| Formula | Space group | System | Theory | Remark | Result |
|---|---|---|---|---|---|
| tetragonal YSi₂(103) grown on SrGa₄O₇(100) | - | - | ML-r²SCAN+rVV10 | this method failed a lab check | ideal work of separation 1.91 J/m² |
| Ba4 C1 Cu2 O9 Sr1 (001) | P1̄ | - | ML-r²SCAN+U+rVV10 | - | ionization potential (IP) 2.95 eV |
| Ba2 Co1 Mn2 O9 Y1 | P3̄c1 | - | ML-r²SCAN+U | - | estimated energy gap 2.12 eV |
| Rb2NaOBr | P4/mmm | (110) surface | ML-r²SCAN | - | surface energy 0.25 J/m² |